Estimates, from a fitted model

For each compound: ML-estimated formation enthalpy per atom [eV atom⁻¹]; ML-estimated thermal conductivity k [W/(m K)]; ML-estimated Young's modulus [GPa]; ML-estimated Debye temperature θ_D [K]
YPd2 intermetallic: -0.8 24.0 133 268
CeFO: -4.1 4.32 143 381
Ni0.96Sb0.04 (nickel antimonide): -0.02 66 202 429
In2Sn2O7 (indium tin oxide): -1.9 4.38 225 474
Sr7H2Se4S4: -1.9 1.77 57 240
Y3Pt2 intermetallic: -1.0 3.78 63 176
Ta0.8Nb0.2C0.996: -0.74 47.5 506 619
PdNi2Nd2K2F14: -3.1 1.70 71 334
BiSn4FeTb4O17: -2.6 2.34 180 438
Zr5P3 (zirconium phosphide): -1.3 6.0 187 358
CdCl (cadmium chloride): -1.0 1.27 25.6 160
SrAl: -0.24 6.9 46.6 271
Na2SeS3: -0.72 1.00 26.3 231
CoPt4 intermetallic: -0.05 45.5 229 268
GaY15O24 (gallium yttrium oxide): -3.8 6.7 177 498
Yb2Al3Fe3Hg4 intermetallic: -0.29 10.7 98 218